Within ML-DFT-r2SCAN, HfCo2B2 (space group I4/mmm) is found to have an interband ε_2 at 1.5 eV of 22.
ZnRhPd₂ (space group P4mm) was studied in ML-DFT-r2SCAN, where its interband ε_2 at 1.5 eV equals 30.
Within ML-DFT-r2SCAN, ScBe₄Pd₈W₃ (space group Fm3̄m) is found to have an interband ε_2 at 1.5 eV of 25.
HfIn3Eu4 (space group C2/m) was studied in ML-r2SCAN+rVV10, where its interband ε_2 at 1.5 eV equals 21.